These calculated values have been blurred a little, so none is exact

## o-HfO2 (space group Pca21), interstitial H atom as a nearest neighbour of a single La atom replacing Hf
approximate HSE06 results
pair binding energy for a Fermi level at the conduction band's bottom: 0.5 eV